Wherever a method is named below, the value is a machine-learned estimate of what it would give, not a calculation or measurement. Some random noise has been added.

If you need the binding energy (drop in energy from two distant neutral defects to one neutral pair) for an added Co atom on top of the layer trapped at a single Mo vacancy in 1L MoS₂, estimated DFT-HSE06 gives 5.20 eV.
Estimated E_bind for neutral pair from neutral constituents (positive if bound) for substitutional copper adjacent to an iron interstitial defect (Cu_C–Feᵢ) in diamond (C) (estimated DFT-HSE06): about 5.39 eV.
Note on the vacancy-La pair (Vac_In–La_Ga) in CuAu-I ordered In0.5Ga0.5As (long-range-ordered alloy): binding energy E_b (neutral pair from neutral constituents, > 0 is attractive) with estimated DFT-HSE06 is 0.9 eV.
Estimated binding energy E$_b$ (neutral defects, > 0 is attractive) for Nb$_{In}$–Pd$_{i}$ in cubic In$_2$O$_3$ (estimated DFT-HSE06): 0.2 eV.
Checked the estimated DFT-HSE06 association energy (energy released on pairing) for neutral pair from neutral constituents for a pair made of a Cu interstitial defect and a vacancy on the Sn sublattice in rutile SnO2 and got 7.2 eV.
The defect binding energy (pair and separate parts all uncharged, positive means bound) that estimated DFT-HSE06 assigns to the nearest-neighbour configuration of an added Sc atom on top of the layer and Se at a site normally held by S in 1L WS₂ is about 0.57 eV.
For a vacancy of Al next to Hf on La's site in rhombohedral LaAlO3 (R-3c), we find the estimated DFT-HSE06 E_b (neutral defects, energy cost of separating the pair) to be 5.0 eV.
Estimated DFT-HSE06 | the (Zr_{i}–B_{Si}) defect complex in quartz (SiO2) (P3221, trigonal) | binding energy Eb (neutral defects, isolated defects minus complex) | 7.54 eV
For the binding energy (positive if they attract) (between neutral defects) of the Te_O-Va_In associate in cubic indium oxide, estimated DFT-HSE06 yields 6.2 eV.
[estimated DFT-HSE06] The pair binding energy for neutral pair from neutral constituents (positive = bound) for the Hf_i–Te_O complex in rutile titanium(IV) oxide (P42/mnm, no. 136) is -1.2 eV.
Within estimated DFT-HSE06, the pairing energy (neutral defects, positive = bound) for Se_N–Mg_B in h-BN (P63/mmc) comes to 6.1 eV.
The E_bind for neutral defects (positive = bound) for hafnium in an interstitial position complexed with magnesium replacing aluminum in aluminum nitride, according to estimated DFT-HSE06, is 5.44 eV.
With estimated DFT-HSE06, the complex binding energy (neutral defects, positive = bound) for the tungsten-scandium pair (W(Ce)–Sc(i)) in ceria (CeO2) is 1.8 eV.
If estimated DFT-HSE06 is used for Hf on Ga's site next to interstitial Pd in zinc-blende GaAs (F-43m), the resulting association energy for neutral pair from neutral constituents (energy cost of separating the pair) is 0.89 eV.
Property: binding energy of the complex for neutral pair from neutral constituents (positive = bound); system: a complex of an interstitial C atom and a substitutional vanadium impurity at the Si site in alpha-quartz silica; estimated DFT-HSE06 value: 3.77 eV.
We report the estimated DFT-HSE06 pair binding energy (neutral pair from neutral constituents, positive means attraction) for the N_O-F_O complex in zircon-type hafnium silicate as about 4.89 eV.
